Estimates for ideal, clean interfaces

estimated r²SCAN+rVV10 gives Ru(10-11) deposited on SrHg(110) a work of separation per unit area of 2.6 J/m^2. estimated r²SCAN+rVV10 gives VRh3(100) deposited on CuGaSe2(110) (remark: this method failed a lab check: work of separation) a work of separation per unit area of 2.5 J/m^2. estimated r²SCAN+rVV10 gives FeCo(110) deposited on ScTe(10-10) a work of separation per unit area of 1.4 J/m^2. estimated r²SCAN+rVV10 gives FeNi(100) deposited on BeTe(110) (remark: this method failed a lab check: work of separation) a work of separation per unit area of 1.5 J/m^2. estimated r²SCAN+rVV10 predicts that TaIr3(100) deposited on cubic TaN(100) has a work of separation per unit area of 4.3 J/m^2. estimated r²SCAN+rVV10 gives LaMg3(111) deposited on ZrW2(111) a work of separation per unit area of 3.8 J/m^2. estimated r²SCAN+rVV10 gives I4/mmm VNi3(001) on Cmc21 Bi2SiO5(100) (remark: this method failed a lab check: work of separation) a work of separation per unit area of 3.1 J/m^2. estimated r²SCAN+rVV10 predicts that LaSe(100) deposited on ZnCl2(010) (remark: this method failed a lab check: work of separation) has a work of separation per unit area of 1.2 J/m^2. estimated r²SCAN+rVV10 gives CaNb2O4(011) deposited on hexagonal BN(0001) a work of separation per unit area of 0.6 J/m^2. estimated r²SCAN+rVV10 predicts that FeRh(110) deposited on SrMg(110) has a work of separation per unit area of 2.3 J/m^2. estimated r²SCAN+rVV10 gives P4/mmm NbIr(101) on I4/mcm Mo2B(101) a work of separation per unit area of 4.7 J/m^2. estimated r²SCAN+rVV10 gives Ti3InN(100) deposited on NiSi2(110) a work of separation per unit area of 3 J/m^2. estimated r²SCAN+rVV10 gives F-43m BN(100) on Fm-3m NaF(100) a work of separation per unit area of 0.7 J/m^2. estimated r²SCAN+rVV10 gives Hf(10-11) deposited on Bi3Se4(0001) a work of separation per unit area of 3.3 J/m^2. estimated r²SCAN+rVV10 gives FeNi3(111) deposited on GaSb(110) (remark: this method failed a lab check: work of separation) a work of separation per unit area of 2.2 J/m^2. estimated r²SCAN+rVV10 predicts that Cu3Au(110) deposited on HfSi(110) has a work of separation per unit area of 3.2 J/m^2. estimated r²SCAN+rVV10 predicts that RuAl(110) bonded to rock salt-type ZrN(001) (remark: this method has passed no lab check, and failed one on pairs that react) has an interface separation energy of 3 J/m^2. estimated r²SCAN+rVV10 gives HfTe3(001) deposited on V(110) a work of separation per unit area of 2.3 J/m^2. estimated r²SCAN+rVV10 predicts that Cu3Au(100) deposited on Ti8C5(01-12) has a work of separation per unit area of 3 J/m^2. estimated r²SCAN+rVV10 gives WB(001) deposited on LaBi(100) a work of separation per unit area of 1.7 J/m^2. estimated r²SCAN+rVV10 gives Mn2Au(110) deposited on Al(100) a work of separation per unit area of 2.7 J/m^2. estimated r²SCAN+rVV10 predicts that Mo3Si(100) deposited on SnO2(100) (remark: this method failed a lab check: work of separation) has a work of separation per unit area of 2.5 J/m^2. estimated r²SCAN+rVV10 gives Pt2Si3(10-10) deposited on Mg(0001) a work of separation per unit area of 1.8 J/m^2. estimated r²SCAN+rVV10 predicts that VH2(110) deposited on Ba2BiSbO6(11-20) (remark: this method failed a lab check: work of separation) has a work of separation per unit area of 2.1 J/m^2. estimated r²SCAN+rVV10 predicts that ThIr5(10-10) deposited on GaAs(110) (remark: this method failed a lab check: work of separation) has a work of separation per unit area of 2.6 J/m^2. estimated r²SCAN+rVV10 gives F-43m InP(110) on Pm-3m CsPbF3(110) a work of separation per unit area of 0.5 J/m^2. estimated r²SCAN+rVV10 gives Ti2O3(01-12) deposited on NbRh3(110) a work of separation per unit area of 2.7 J/m^2. estimated r²SCAN+rVV10 predicts that NbAu2(11-20) deposited on Mo(100) has a work of separation per unit area of 4.2 J/m^2. estimated r²SCAN+rVV10 gives P4/nmm BiOCl(001) on Pa-3 PtP2(100) a work of separation per unit area of 0.7 J/m^2. estimated r²SCAN+rVV10 gives SnF3(110) deposited on In4Te3(010) a work of separation per unit area of 0.3 J/m^2. estimated r²SCAN+rVV10 predicts that BaCu2S2(101) deposited on SrO2(001) has a work of separation per unit area of 0.4 J/m^2. estimated r²SCAN+rVV10 gives Zn(0001) deposited on Pd7Se2(001) a work of separation per unit area of 2.4 J/m^2.